{"formula": "α-GaF3(0001)/cubic BaO(100)", "xc": "ML-r2SCAN+rVV10 with HSE06 band edges", "Ev(GaF3) - Ev(BaO) [eV]": -6.1}
{"formula": "Fm-3m Rb2SnCl6(100) on Fdd2 Sr3As4(110)", "xc": "ML-r2SCAN+rVV10 with HSE06 band edges", "Ev(Rb2SnCl6) - Ev(Sr3As4) [eV]": -3.2}
{"formula": "cubic CsCl(110)/cubic BaSnO3(100)", "xc": "ML-r2SCAN+rVV10 with HSE06 band edges", "Ev(CsCl) - Ev(BaSnO3) [eV]": -0.7}
{"formula": "trigonal CaZn2P2(10-11)/cubic Si(110), lattice match 2", "xc": "ML-r2SCAN+rVV10 with HSE06 band edges", "Ev(CaZn2P2) - Ev(Si) [eV]": 0.0}
{"formula": "cubic Bi4Si3O12(110)/tetragonal InGaP2(112) [zincblende (110)]", "xc": "ML-r2SCAN+rVV10 with HSE06 band edges", "Ev(Bi4Si3O12) - Ev(InGaP2) [eV]": -2.1}
{"formula": "cubic ZnSe(110)/orthorhombic CdP2(100), lattice match 2", "xc": "ML-r2SCAN+rVV10 with HSE06 band edges", "Ev(ZnSe) - Ev(CdP2) [eV]": -0.5}
{"formula": "P4/nmm LaCuOS(102) on Pnnm FeSe2(010)", "xc": "ML-r2SCAN+rVV10 with HSE06 band edges", "Ev(LaCuOS) - Ev(FeSe2) [eV]": 0.1}
{"formula": "cubic Cu3TaS4(110)/hexagonal PbI2(0001) [4H polytype]", "xc": "ML-r2SCAN+rVV10 with HSE06 band edges", "Ev(Cu3TaS4) - Ev(PbI2) [eV]": 1.4}